| Formula | Space group | Functional | Distance to the next valence band [eV] |
|---|---|---|---|
| CdAl4As4Te | R3m | ML-r²SCAN | 0.00 |
| trigonal AcCs3P2O6 | P-3m1 | ML-r²SCAN | 0.55 |